# Properties predicted by machine learning

Within ML-r2SCAN, the (0001) surface of SbGeTe3 (P-31m) is found to have a r²SCAN adsorption energy of H of 1.32 eV.